compound  functional  remark  result
a-Al2O3–Ta2O5 (61 mol% Al2O3, 39 mol% Ta2O5)  ML-r2SCAN+rVV10  a learned potential made the glass  Young's modulus 123 GPa
a-La2O3–SiO2–Ta2O5 (39.4 mol% La2O3, 54 mol% SiO2, 6.6 mol% Ta2O5)  ML-DFT (r2SCAN)  a learned potential made the glass  formation energy per atom (ΔEf) -3.41 eV per atom